Estimates for ideal, clean interfaces

crystal & theory & remark & result \\
\hline
Re (0001) on a Nb-terminated aluminium diboride-type NbB$_2$ (0001) substrate & estimated r2SCAN+rVV10 & this method has passed no lab check, and failed one on pairs that react & interfacial cleavage energy 5.62 J/m2 \\
Zr$_3$AlN (001) [Cmcm] with a MoO$_2$ (101) [P4$_2$/mnm] overlayer & estimated r2SCAN+rVV10 & - & work of separation (WoS) 3.25 J/m2 \\